{"formula": "amorphous Zr59Ir34Ti7", "xc": "ML-DFT (r2SCAN)", "remark": "a learned potential made the glass; the modulus is about 15% above a fully relaxed glass's", "Young's modulus [GPa]": 92}
{"formula": "amorphous 64.9TiO2-18.9Nb2O5-16.2Bi2O3 (mol%)", "xc": "ML-DFT (r2SCAN)", "remark": "a learned potential made the glass", "static dielectric constant": 30.1}